Machine-learning estimates, not calculations

Q: What does estimated r2SCAN+rVV10 give for Cmc2_1 Si2N2O(100) with a P2_1/c Pd7Se2(100) overlayer (remark: this method failed a lab check: work of separation)?
A: The work of separation W_sep is 2.2 J/m2.